Learned estimates of DFT results.

Calculations on TiPtC2 (space group Pmc21) with ML-r2SCAN meta-GGA yield an inverse volume compressibility of 244 GPa.
Calculations on Si2ZrIn (space group Fm-3m) with ML-r2SCAN meta-GGA yield an inverse volume compressibility of 108 GPa.